- Ti₂Te₁₂MoS₃ [P2₁/c, monoclinic]: ML-r2SCAN meta-GGA rigidity modulus 10.1 GPa
- HfGeSe₃S [Pbca, orthorhombic], T/K = 300: ML-r2SCAN+rVV10 isotopically pure κph 3.6 W/mK
- Au(HF)(BF₄)₂F [P2₁/m, monoclinic]: ML-r2SCAN meta-GGA (remark: without LO-TO splitting) top zone-centre optical mode 3196 1/cm
- RbKTiSe₃ [C2/m, monoclinic]: ML-HSE06 hybrid DFT estimated electronic band gap 2.22 eV